Approximate values from a learned model (not calculations).

When a neutral polonium monovacancy in Th11Nb5Po16 [#187] (Po-rich) is calculated with ML-r2SCAN, the E_form is 2.69 eV.

We ran ML-HSE06 on CoSn2F11 [#72] and found that its estimated band gap is 3.61 eV.

We ran ML-r2SCAN with HSE06 band edges on zirconium incorporated on the hafnium sublattice in Hf2N2Se [#194] (in the growth that favours it most) (remark: further charges may be stable) and found that its energy of defect formation with the Fermi level at the gap centre is 0.17 eV.

When ZrLi [#221] is calculated with ML-r2SCAN, the plasma frequency is 4.50 eV.

We ran ML-r2SCAN+rVV10 on amorphous Ta54Nb46 oxide (remark: a learned potential made the glass) and found that its ρ is 5.85 g/cm³.

When Sc2CS [Fd-3m] is calculated with ML-r2SCAN, the shear modulus is 100 GPa.

We ran ML-r2SCAN+rVV10 on a stack of two V2NiS6 monolayers (remark: this method failed a lab check) and found that its W_sep is 0.356 J m⁻².

When a BiRe/a-HfO2 stack is calculated with ML-r2SCAN (remark: a learned potential made the glass), the unrelaxed W_sep is 0.14 J m⁻².

We ran ML-r2SCAN on a (001)-oriented LaNb2Si2C surface [#123] and found that its work function is 2.39 eV.

When Ba2P3 [#14] is calculated with ML-r2SCAN, the hole effective mass is 1.73 m_0.

We ran an ML model of a dielectric-dependent hybrid + SOC on the β-Al0.5Ga1.5O3/β-Al1.25In0.25Ga0.5O3 heterojunction grown on β-AlGaO3(001) (remark: this method failed a lab check) and found that its conduction band offset ΔEc (positive if lower in the first layer) is 0.23 eV.

We ran ML-r2SCAN on Ca6TcO8 [P-3m1] (remark: without LO-TO splitting) and found that its maximum zone-center phonon frequency (no LO-TO splitting) is 589 cm^-1.